Surrogate-model predictions

compound  method  remark  result
LaPd3(111) grown on Bi2O2Te(112)  ML-r2SCAN+rVV10  this method failed a lab check: work of separation  work per unit area to separate the interface into two free surfaces 1.8 J/m2
Ti3SiC2(0001) grown on BaSb2O6(10-11)  ML-r2SCAN+rVV10  this method failed a lab check: work of separation  work per unit area to separate the interface into two free surfaces 4.6 J/m2
P63/mmc Ti2AlN(10-10) on I4/mmm RbAgO(110)  ML-r2SCAN+rVV10  this method failed a lab check: work of separation  work per unit area to separate the interface into two free surfaces 1.1 J/m2
Ti3AlC(100) grown on Sr2ZnN2(001)  ML-r2SCAN+rVV10  this method failed a lab check: work of separation  work per unit area to separate the interface into two free surfaces 1.8 J/m2
ZnAl2O4(110) grown on MgGeAs2(110)  ML-r2SCAN+rVV10  -  work per unit area to separate the interface into two free surfaces 1.2 J/m2
Pm-3m SrHg(110) on R-3m Sr2NBr(10-14)  ML-r2SCAN+rVV10  this method failed a lab check: work of separation  work per unit area to separate the interface into two free surfaces 0.6 J/m2
CuAu(110) grown on NbO(100)  ML-r2SCAN+rVV10  -  work per unit area to separate the interface into two free surfaces 3.2 J/m2
TaN(10-11) (P-6m2) grown on SrP(10-10)  ML-r2SCAN+rVV10  this method failed a lab check: work of separation  work per unit area to separate the interface into two free surfaces 2.5 J/m2
Nb3Al2C(100) grown on HfSi2(001)  ML-r2SCAN+rVV10  -  work per unit area to separate the interface into two free surfaces 3.2 J/m2
NdSe(100) grown on TaBO4(110)  ML-r2SCAN+rVV10  this method failed a lab check: work of separation  work per unit area to separate the interface into two free surfaces 1.2 J/m2
ZrSe3(001) grown on LaN(100)  ML-r2SCAN+rVV10  -  work per unit area to separate the interface into two free surfaces 0.9 J/m2
Pnma Ni2Ge(100) on P63/mmc Tc(0001)  ML-r2SCAN+rVV10  -  work per unit area to separate the interface into two free surfaces 3.7 J/m2
ErAs(100) grown on GeSe(001)  ML-r2SCAN+rVV10  this method failed a lab check: work of separation  work per unit area to separate the interface into two free surfaces 0.5 J/m2
KI(110) grown on Ba2NF(01-12)  ML-r2SCAN+rVV10  -  work per unit area to separate the interface into two free surfaces 0.3 J/m2
P63/mmc Sr(0001) on P6/mmm ThIr5(10-10)  ML-r2SCAN+rVV10  -  work per unit area to separate the interface into two free surfaces 3 J/m2
Cu2SnTe3(101) grown on LiTl(111)  ML-r2SCAN+rVV10  -  work per unit area to separate the interface into two free surfaces 1 J/m2
LiF(100) grown on CaZrO3(100)  ML-r2SCAN+rVV10  -  work per unit area to separate the interface into two free surfaces 0.6 J/m2
P4/mmm NbRu(101) on Pm-3m NdCd(110)  ML-r2SCAN+rVV10  -  work per unit area to separate the interface into two free surfaces 3 J/m2
LaMg(110) grown on MoB(001)  ML-r2SCAN+rVV10  -  work per unit area to separate the interface into two free surfaces 3.1 J/m2
NbGe2(10-10) grown on RuAl(110)  ML-r2SCAN+rVV10  -  work per unit area to separate the interface into two free surfaces 3.4 J/m2
Ta(110) grown on SrZnO2(001)  ML-r2SCAN+rVV10  this method failed a lab check: work of separation  work per unit area to separate the interface into two free surfaces 3.4 J/m2
Sc5Si3(0001) grown on Ge2As2Te5(0001)  ML-r2SCAN+rVV10  this method failed a lab check: work of separation  work per unit area to separate the interface into two free surfaces 2.4 J/m2
La(001)/Zr-terminated Zr2SnC(0001) interface  ML-r2SCAN+rVV10  this method has passed no lab check, and failed one on pairs that react  reversible work per unit area to separate the interface into two free surfaces 2.3 J/m2
YIr2(111) grown on Mg(10-10)  ML-r2SCAN+rVV10  -  work per unit area to separate the interface into two free surfaces 2.9 J/m2